Properties predicted by machine learning:

| formula | symmetry | theory | longitudinal sound speed [km/s] |
|---|---|---|---|
| YCd2 | Cccm, No. 66 | ML-r2SCAN meta-GGA | 3.8 |
| LaFe2AgC | Cmcm, No. 63 | ML-r2SCAN meta-GGA | 4.7 |
| Sc3Co2 | C2/m, No. 12 | ML-r2SCAN meta-GGA | 5.0 |
| Ba2Sr2Ga7Ni6Au4 | Cm | ML-r2SCAN meta-GGA | 3.5 |
| Y2ZrRhSe2Zn3 | Amm2, No. 38 | ML-r2SCAN meta-GGA | 4.7 |
| MnTiTe4 | P-3m1, No. 164 | ML-r²SCAN+rVV10 | 2.9 |
| LaAlPdRu | Pmm2 | ML-r2SCAN meta-GGA | 4.3 |
| Mg3Rh2Ga | P4/mmm, No. 123 | ML-r2SCAN meta-GGA | 5.0 |